# Output of a DFT surrogate for real and hypothetical materials

According to ML-DFT (r2SCAN), SrRa4Si5 (space group P4/mmm) has a rigidity modulus of 21 GPa.
According to ML-r²SCAN+rVV10, Ca8Tl5GaIr (space group F-43m) has a rigidity modulus of 18 GPa.
At the ML-DFT (r2SCAN) level, Zr6Sc3Ta8V3N20 (space group Pmm2) shows a rigidity modulus of 195 GPa.
At the ML-DFT (r2SCAN) level, BiTiAu6 (space group Fm-3m) shows a rigidity modulus of 21 GPa.